Estimated by a model fitted to DFT

hexagonal NbSe$_{2}$ (0001) deposited on rhombohedral TlBiTe$_{2}$ (0001) was studied in ML-predicted r²SCAN+rVV10 (remark: this method failed a lab check: work of separation), where its interfacial work of separation equals 0.39 J/m^2.

cubic ScPdSb (100) deposited on rhombohedral AgInO$_{2}$ (01$\bar{1}$2) was studied in ML-predicted r²SCAN+rVV10, where its interfacial work of separation equals 1.66 J/m^2.

tetragonal FePt (001) deposited on cubic CoSi$_{2}$ (110) was studied in ML-predicted r²SCAN+rVV10, where its interfacial work of separation equals 4.34 J/m^2.

CsCl-type TmTl (110) deposited on tetragonal Y$_{2}$BiO$_{2}$ (001) was studied in ML-predicted r²SCAN+rVV10, where its interfacial work of separation equals 1.99 J/m^2.